* A15 tungsten, single gold impurity atom: ML-r2SCAN meta-GGA heat of solution from its element 1.41 eV
* a-In28.8Ge7.7Ga1.9O61.5: ML-r2SCAN meta-GGA (remark: a learned potential made the glass) static dielectric constant 14.5
* amorphous scandium-silicon-carbon-nitrogen (41 at.% Sc, 5 at.% Si, 40 at.% C and 14 at.% N, 2.987 g/cc): ML-r2SCAN+rVV10 (remark: a learned potential made the glass) formation energy -0.50 eV/atom
* Au12Cu3Ni4Sr3Zn11 (P1): ML-r2SCAN meta-GGA plasma frequency 3.93 eV
* TiAl(101) on an AlN(11−20) substrate: ML-r2SCAN+rVV10 with HSE06 band edges electron barrier 2.57 eV
* Co3Ag/a-HfO2, with 7 O/nm² at the interface: ML-r2SCAN meta-GGA (remark: a learned potential made the glass; this method failed a lab check) effective work function 5.23 eV
* NaSbO3/BiAl0.75Ga0.25O3, strained to CaZr0.5Ge0.5O3 (001): an ML model of a dielectric-dependent hybrid+SOC (remark: this method failed a lab check) electron barrier from the first layer into the second 1.05 eV
* LiBH4·H2O (P21/c), (100) surface, from the bulk band edges: ML-HSE06 hybrid DFT ionization energy 8.27 eV
* Ag5Ni4Zn2(113) surface (C2/m): ML-r2SCAN meta-GGA surface energy 1.19 J/m2
* CdPSb (C2): ML-r2SCAN+rVV10, quasi-harmonic to first order mean linear thermal expansion at 300 K by r2SCAN 10.1 10⁻⁶/K
* AlInMnTe4 (P-1): ML-DD-r2SCANH with spin-orbit coupling estimated band gap 1.54 eV
* ordered CuI0.5Br0.5 (C2/m): ML-r2SCAN meta-GGA mean electron mass 0.256 m_e
* aluminum (I41/amd), single zirconium impurity atom: ML-r2SCAN meta-GGA heat of solution from its element -1.38 eV
* aluminum monotelluride (P63/mmc), evaluated at temperature T = 300 K: ML-r2SCAN+rVV10 isotopically pure lattice thermal conductivity 18.7 W/(m K)
* Br11Cu3 (Cm): ML-HSE06 hybrid DFT electronic permittivity 5.25
* Al12Au2InMg16Nb6 (Amm2): ML-r2SCAN meta-GGA plasma frequency 2.54 eV